Estimates, from a fitted model

# ML-estimated highest phonon frequency [meV]; ML-estimated fusion temperature [K]; ML-estimated shear modulus [GPa]; ML-estimated bulk modulus [GPa]
rubidium cesium fluoride RbCsF₃ 41.3 683 7.8 22.0
iridium chromium oxide Ir₀.₁₆Cr₀.₈₄O₂ 95.2 1712 98 244
dysprosium yttrium iodide Dy₀.₅Y₀.₅I₃ 22.8 1124 8.2 14.3
zirconium chromium thallium telluride Zr₂CrTlTe₆ 30.1 1292 17.6 28.6
CrSb2Te6As4 28.0 762 21.1 41.2
magnesium silver antimonide Mg₂.₉₈Ag₀.₀₂Sb₂ 30.9 1244 15.5 38.5
intermetallic Gd₀.₈Ho₀.₂Ga₅.₈₇ 33.5 933 39.9 73
MnAsS3 50.8 928 19.5 32.0
strontium vanadium fluoride Sr₃V₂F₉ 61.1 1467 33.6 72
vanadium copper iridium oxide V₂Cu₂IrO₉ 115 1319 40.5 98
intermetallic Co₃In₀.₃Sn₁.₇Rh₂ 32.2 1362 61 185
TiFeBi₀.₇₈Sm₀.₂₂PbO₆ 88.7 1336 48.1 100
VSb3O9 110 1547 83 123
Ge₅K₄O₁₂ 112 1274 32.1 63
GdSrO3 71.0 2138 52 105
CaMg2Si2 42.7 1400 41.9 55
TiSe₂O₈ 125 836 33.5 44.4
CsY₃P₆O₂₀ 149 1463 32.6 54
zinc cadmium copper selenide ZnCd₂Cu₃Se₆ 28.0 1110 19.3 61
neodymium manganese zinc arsenide NdMn₂ZnAs₃ 31.4 1466 36.3 61
RhSe₆Cl₃ 43.2 594 10.8 19.2
intermetallic Na₃In₀.₉₅Sn₀.₀₅Bi₂ 22.5 668 10.6 24.3
Im-3 YZn4As12 33.7 1087 36.0 60
Sn₃PO₅Cl 123 875 15.1 21.6
strontium yttrium tungsten oxide Sr₂YWO₆ 97.0 2362 64 141
IKO₆Zn₂ 90.3 1277 27.4 59
gadolinium molybdenum oxide GdMoO₄ 97.2 1836 60 134
lead molybdenum tungsten oxide PbMo₀.₄W₀.₆O₄ 117 1334 24.9 65
iron ruthenium sulfide Fe₀.₆Ru₀.₄S₁.₉ 56.3 1604 123 160
zinc beryllium hydride ZnBe₂H₆ 266 582 20.8 26.5
calcium aluminum ruthenium oxide Ca₃Al₂Ru₃O₁₂ 96.2 1814 83 168
Ru3N 68.8 1659 109 286